ML-r2SCAN with HSE06's shift predicts that amorphous Sb15Te51Se34 (remark: a learned potential made the glass; this method failed a lab check) has an estimated Tauc-plot optical bandgap of 0.67 eV. ML-r2SCAN with HSE06's shift gives glassy In0.54La0.38W0.08Ox (remark: a learned potential made the glass; this method failed a lab check) an estimated Tauc-plot optical bandgap of 3.53 eV.